Estimated by a model fitted to DFT

We ran ML-HSE06 on a complex of beryllium replacing a zinc atom and lithium in place of one zinc atom in zinc-blende ZnSe and found that its Fermi-level-dependent binding energy at mid-gap is 0.04 eV.
When the nearest-neighbour pair of Ti occupying one W site and Cl substituting for Se in 2H-WSe2 [P63/mmc] is calculated with estimated HSE06, the binding energy associated with Cl_Se(+1) + Ti_W(-2) → Cl_Se–Ti_W(-1) is 1.4 eV.
When the nearest-neighbour pair of one B atom in place of a host Ge atom and Sr occupying one Ge site in quartz-type GeO2 is calculated with estimated HSE06, the fixed-charge binding energy (q = +2) is 1.83 eV.
We ran ML-predicted HSE06 on the nearest-neighbour pair of substitutional Mn on the Y site and an empty O lattice site in bixbyite Y2O3 and found that its binding energy (attraction positive) for Mn_Y(-2) + v_O(-1) → Mn_Y–v_O(-3) is 0.48 eV.
When the 1NN complex of substitutional As on the Si site with the C_Si substitutional defect in β-SiC is calculated with ML-HSE06, the binding energy with pair and constituents neutral is 0.04 eV.
We ran estimated HSE06 on the 1NN complex of substitutional Sn on the Ga site with As substituting for O in monoclinic Ga2O3 and found that its fixed-charge binding energy (q = 0) is 0.6 eV.
We ran estimated HSE06 on the first-neighbour pair formed by a vacancy on the Ge sublattice and a single Na interstitial in diamond-cubic Ge and found that its binding energy (positive if they attract) (v_Ge(-3) + Na_i(+1) → v_Ge–Na_i(-2)) is 1.25 eV.
When a Fe atom at an interstitial site paired with a Ni_i interstitial in wurtzite ZnO is calculated with ML-predicted HSE06, the complex binding energy, Fe_i(+1) + Ni_i(0) → Fe_i–Ni_i(+1) is 0.32 eV.
We ran ML-HSE06 on a Mg atom occupying a Ga site paired with Nb substituting for Ga in wurtzite GaN and found that its neutral-state association energy is 3.19 eV.
When Sr at an Al site next to a Na interstitial in alpha-Al2O3 [R-3c] is calculated with ML-predicted HSE06, the energy lowering upon pairing, Sr_Al(0) + Na_i(+1) → Sr_Al–Na_i(+1) is 0.41 eV.
We ran ML-HSE06 on Be at a site normally held by Zr and Y substituting for Zr on neighbouring sites in monoclinic ZrO2 and found that its binding energy (attraction positive) for Be_Zr(-2) + Y_Zr(-1) → Be_Zr–Y_Zr(-3) is -0.05 eV.
We ran ML-estimated HSE06 on Li on Si's site next to P on N's site in β-Si3N4 and found that its binding energy (positive if they attract) (Li_Si(0) + P_N(+2) → Li_Si–P_N(+2)) is 6.44 eV.
We ran ML-predicted HSE06 on a single O interstitial adjacent to the Cu interstitial in monoclinic HfO2 [P21/c] and found that its neutral binding energy is 3.91 eV.
We ran ML-estimated HSE06 on a Zn_Al substitution paired with substitutional zinc on the aluminum sublattice in rhombohedral LaAlO3 and found that its binding energy (positive if they attract) (Fermi level at mid-gap) is -0.13 eV.
We ran ML-predicted HSE06 on the nearest-neighbour pair of I substituting for Sb and one Ag atom in place of a host Ga atom in zinc-blende GaSb and found that its binding energy when E_F lies at the valence band's top is 0.92 eV.
When a complex of gallium in place of one tin atom and interstitial beryllium in rutile SnO2 [P42/mnm] is calculated with surrogate HSE06, the neutral binding energy is 3.57 eV.
We ran ML-predicted HSE06 on the Nb_Be-V_O pair in α-BeO and found that its fixed-charge binding energy (q = -1) is 3.94 eV.
When Lu on Si's site next to a vacancy of Si in sinoite (Si2N2O) is calculated with ML-HSE06, the association energy for Lu_Si(0) + v_Si(0) → Lu_Si–v_Si(0) is 2.84 eV.
When the first-neighbour pair formed by the F_i defect and a single Sn atom replacing Ga in zinc-blende GaAs [F-43m] is calculated with ML-HSE06, the defect-pair binding energy for Sn_Ga(+1) + F_i(-1) → Sn_Ga–F_i(0) is 0.4 eV.
When interstitial Cr next to interstitial H in diamond cubic Si is calculated with surrogate HSE06, the binding energy (positive if they attract) (Cr_i(+1) + H_i(0) → Cr_i–H_i(+1)) is 1.21 eV.
We ran ML-predicted HSE06 on Li at an interstitial site with S at a site normally held by Te as its nearest neighbour in zinc-blende CdTe [F-43m] and found that its energy released by the reaction S_Te(0) + Li_i(+1) → S_Te–Li_i(+1) is 0.04 eV.
We ran ML-HSE06 on C on O's site next to a vacancy of Si in α-quartz SiO2 [P3221] and found that its binding energy (positive if they attract) (C_O(0) + v_Si(-2) → C_O–v_Si(-2)) is 5.29 eV.
When interstitial Cu beside Y substituting for Ca in CaF2 [Fm-3m] is calculated with estimated HSE06, the binding energy associated with Y_Ca(+1) + Cu_i(-1) → Y_Ca–Cu_i(0) is 1.14 eV.
We ran surrogate HSE06 on a complex of Zr in place of one Ga atom and a V_Zn vacancy in crystalline InGaZnO4, with Ga and Zn ordered in rows and found that its binding energy with the Fermi level at the valence band's top is -0.26 eV.